{"formula": "RhPdAgSn", "sg": "C2/m", "xc": "ML-r2SCAN meta-GGA", "estimated electronic band gap [eV]": 0.00}